# Surrogate-model predictions for possibly hypothetical materials (not simulated directly)

With ML-r²SCAN+rVV10, we obtain for orthorhombic S₃TiY₄ (Cmmm) an absorptive part of the interband relative permittivity at 0.75 eV of 32.1.
With ML-DFT (r2SCAN), we obtain for tetragonal Ge₆Pt₆Ru₂Sb₃Sr₄ (P4/nmm) an absorptive part of the interband relative permittivity at 3 eV of 9.4.